Task: estimate the ML-r2SCAN and r2SCAN+rVV10 result for Sr$_{2}$CaSnS$_{4}$ (P2/m).
Answer: optical permittivity ε$_{opt}$ 5.80